Compound  Symmetry  Case  Functional  Remark  Result
glassy La17.4Ta16.1O66.4  -  -  ML-r2SCAN+rVV10  a learned potential made the glass  mass density ρm 7.20 g/cm³
Te4S2O13  Pc  -  ML-HSE  -  estimated VBM–CBM gap 4.55 eV
WMoTe3Se  P3m1  -  ML-r2SCAN+rVV10  -  compression modulus 44.5 GPa
TaB2 deposited on InAlAs2(110)  -  -  ML-r²SCAN  -  interface energy per unit area 1.38 J/m²
SiO2  P3_221  phosphorus-for-silicon substitution  ML-HSE  further charges may be stable  E(0/+) - E_VBM 6.05 eV
AlVO3 (110) surface  C2/c  -  ML-r2SCAN+U  -  IP 4.94 eV
SrYCuO3  Pbcm  -  ML-r²SCAN  -  estimated VBM–CBM gap 2.89 eV
LiAlV4O8  R-3  -  ML-HSE  -  estimated VBM–CBM gap 2.45 eV
Be8Ni7Sb2O20  P3  -  ML-r²SCAN  -  ε∞ 4.02
glassy Hf25.3Ti5.3Zr2.7O66.7  -  -  ML-r2SCAN with HSE06's shift  a learned potential made the glass; this method failed a lab check  estimated optical band gap Eg from the Tauc plot 4.36 eV
Ba2WN3  P-1  neutral missing barium atom, Ba-rich  ML-r²SCAN  -  E_form 2.45 eV
La(111) on ZnWO4(010) (wolframite structure)  -  -  ML-r2SCAN+rVV10  this method failed a lab check  ideal work of separation 2.10 J/m²
BaMgAs2  Fmm2  -  ML-r²SCAN  -  ΔHf -1.03 eV/atom
Ra2V2O7  C222_1  -  ML-r²SCAN  -  orientation-averaged linear expansion coefficient α(300 K) 12.4 10⁻⁶/K
amorphous Hf61Na34Nb5 oxide  -  -  ML-r2SCAN+rVV10  a learned potential made the glass  mass density ρm 7.36 g/cm³
Ga2AlN3  I-4m2  neutral missing nitrogen atom, N-rich  ML-r2SCAN+rVV10  -  E_form 4.53 eV
Na3Sb2Br9  P-3m1  (10-10) surface  ML-r²SCAN  -  surface energy σ 0.09 J/m²
Rb2Ba2Se3  P2_1/c  -  ML-r2SCAN+rVV10  -  compression modulus 22.5 GPa
CaMoO4(001) (scheelite type) covered by Sb(0001)  -  -  ML-r2SCAN+rVV10  this method failed a lab check  ideal work of separation 0.27 J/m²
glassy silver-tellurium-selenium (25 at.% Ag, 24 at.% Te and 51 at.% Se)  -  -  ML-r2SCAN+rVV10  a learned potential made the glass  Young modulus 27.8 GPa
glassy silicon-antimony-selenium (31 at.% Si, 36 at.% Sb and 33 at.% Se)  -  -  ML-r2SCAN+rVV10  a learned potential made the glass  formation energy -0.06 eV/atom
Ni3Hf on amorphous HfO2 with 4.5 O/nm² between them  -  -  ML-r²SCAN  a learned potential made the glass  rigid work of separation 3.77 J/m²
Bi2FeO(SO3)2Cl3  P21/m  -  ML-HSE  -  ε∞ 4.25
Y8HfN10 (0001) surface  R-3m  -  an ML model of the study of adsorption in HSE06 (starting from r2SCAN's structures)  -  O adsorption energy (HSE06) 1.07 eV